Calculated results with some random noise added

A complex of interstitial H and Ga incorporated on the Mg sublattice in MgO (magnesium monoxide) was studied in approximate HSE06, where its binding energy (positive if they attract) (between neutral defects) equals 3.13 eV.

A complex of Ta incorporated on the Hf sublattice and La incorporated on the Zr sublattice in monoclinic ordered Hf0.5Zr0.5O2 (space group Pc) (an ordered alloy) was studied in approximate HSE06, where its transition level above valence band (0/-1) equals 4.97 eV.

A complex of Ti incorporated on the Si sublattice and Sc incorporated on the Si sublattice in 4H-carborundum was studied in approximate HSE06, where its transition level above valence band (0/-1) equals 0.84 eV.

A complex of La incorporated on the Zr sublattice and Ge incorporated on the Zr sublattice in monoclinic zirconium(IV) oxide was studied in approximate HSE06, where its binding energy (positive if they attract) (Ge_Zr(-2) + La_Zr(-1) → Ge_Zr–La_Zr(-3)) equals -0.28 eV.

A complex of N incorporated on the O sublattice and C incorporated on the Al sublattice in alpha-aluminum(III) oxide (space group R-3c) was studied in approximate HSE06 (remark: C_Al–N_O(+4) has rearranged away from the named sites), where its binding energy (positive if they attract) (C_Al(+1) + N_O(+3) → C_Al–N_O(+4)) equals 2.63 eV.

A complex of Sn incorporated on the Ga sublattice and In incorporated on the Ga sublattice in β-gallium sesquioxide was studied in approximate HSE06, where its binding energy (positive if they attract) (between neutral defects) equals -0.31 eV.

Within approximate HSE06, a vacancy of O next to interstitial H in rutile TiO2 (space group P42/mnm) (remark: sensitive to the host's soft mode; the atom fills the vacancy) is found to have a binding energy (positive if they attract) (between neutral defects) of 0.81 eV.

A complex of W incorporated on the Hf sublattice and Ba incorporated on the Hf sublattice in monoclinic hafnium(IV) oxide (space group P2_1/c) was studied in approximate HSE06, where its transition level above valence band (-1/-2) equals 3.93 eV.

Within approximate r2SCAN, S migration by the interstitial mechanism in GeO2 (space group P3121) (α-quartz, charge 0) is found to have a migration barrier (along [0 0 1]) of 0.5 eV.

B on Al's site next to B on Al's site in wurtzite AlN (space group P63mc) was studied in approximate HSE06 (remark: some electrons of B_Al–B_Al(-2) may be the host's own), where its transition level above valence band (0/-2) equals 5.73 eV.

Within approximate HSE06, Al on Si's site next to interstitial H in β-Si3N4 (space group P63/m) is found to have a transition level above valence band (0/-2) of 3.74 eV.

A complex of Te incorporated on the Sb sublattice and Be incorporated on the Ga sublattice in GaSb (gallium(III) antimonide) was studied in approximate HSE06, where its binding energy (positive if they attract) (Be_Ga(-1) + Te_Sb(+1) → Be_Ga–Te_Sb(0)) equals 0.53 eV.

Ge on Si's site next to In on Si's site in diamond cubic Si (space group Fd-3m) was studied in approximate HSE06 (remark: Ge_Si–In_Si(0) may not be converged), where its binding energy (positive if they attract) (Fermi level at the valence band's top) equals 0.25 eV.

A complex of interstitial Li and Sc incorporated on the Ga sublattice in GaN (gallium mononitride) was studied in approximate HSE06, where its binding energy (positive if they attract) (Sc_Ga(0) + Li_i(+1) → Sc_Ga–Li_i(+1)) equals 0.48 eV.

Within approximate r2SCAN, interstitial Cl (Cl_i) diffusion in cubic Sc2O3 (scandium sesquioxide) (space group Ia-3) (bixbyite, singly positive) is found to have a migration barrier (in all three dimensions) of 1.61 eV.

K migration by the interstitial mechanism in MoS2 (space group P63/mmc) (bulk 2H, charge +1) was studied in approximate HSE06 (remark: r2SCAN's barrier changed by -0.35 eV from the smaller supercell to the larger, so it may not be converged in the cell's size), where its migration barrier (within the (0 0 1) plane) equals 1.25 eV.